Machine-learning estimates, not calculations

ML-estimated HSE06 predicts that the N_O substitutional defect adjacent to the Cl-on-O substitution in bixbyite In2O3 (space group Ia-3) (remark: shallow levels aren't counted) has a transition level below conduction band (+4/+3) of 1.78 eV.

ML-predicted HSE06 gives the nearest-neighbour pair of interstitial Fe and C at a site normally held by O in HfZrO4 (space group Pc) (an ordered alloy) (remark: shallow levels aren't counted) an energy of the +8/+6 transition below the conduction band bottom of 3.52 eV.

surrogate HSE06 gives Zn replacing a Ga atom next to an extra, interstitial O atom in β-Ga2O3 (remark: shallow levels aren't counted) a depth of the +1/0 level below the CBM of 3.38 eV.

ML-predicted HSE06 gives the Na interstitial and a vacant W site side by side in bulk 2H-WSe2 (remark: shallow levels aren't counted) a CBM-referenced depth of ε(+1/0) of 1.39 eV.

ML-HSE06 gives P on Si's site next to Y on Si's site in β-Si3N4 (remark: shallow levels aren't counted) a ε(+1/0) measured down from the conduction band edge of 5.36 eV.

ML-HSE06 gives interstitial F next to interstitial Fe in Si-I (remark: shallow levels aren't counted) a +1/0 thermodynamic level below the CBM of 0.81 eV.

ML-HSE06 gives interstitial H with O occupying one Hf site as its nearest neighbour in HfO2 (space group Pca21) (remark: shallow levels aren't counted) a ε(-5/-6) measured down from the conduction band edge of 0.26 eV.